Output of a DFT surrogate.

## Cu2HgGeS4(110)/LaMg(100) stack
ML-r2SCAN+rVV10 results
remark: this method failed a lab check
work of separation W_sep: 3.44 J/m²

## Fe2O3(0001)/CaI2(0001) stack
ML-r2SCAN+rVV10 results
remark: this method failed a lab check
work of separation W_sep: 0.30 J/m²

## ScBO3(10-11)/Sr3As4(010) stack, fit 2
ML-r2SCAN+rVV10 results
remark: this method failed a lab check
work of separation W_sep: 1.00 J/m²

## F-43m GaAs(110) on Ia-3 Sc2O3(100)
ML-r2SCAN+rVV10 results
remark: this method failed a lab check
work of separation W_sep: 1.03 J/m²

## PtSi(101)/hexagonal BN(0001) stack
ML-r2SCAN+rVV10 results
remark: this method failed a lab check
work of separation W_sep: 0.39 J/m²

## BP(110)/KErS2(0001) stack
ML-r2SCAN+rVV10 results
remark: this method failed a lab check
work of separation W_sep: 0.33 J/m²

## Ba2PCl(10-14)/CdZnTe2(001) [zincblende (100)] stack
ML-r2SCAN+rVV10 results
remark: this method failed a lab check
work of separation W_sep: 0.85 J/m²

## NaCl(110)/Ag2O3(110) stack
ML-r2SCAN+rVV10 results
remark: this method failed a lab check
work of separation W_sep: 0.94 J/m²